MgAu2 (space group P63/mmc, No. 194)'s ML-estimated C_33 is 200 GPa.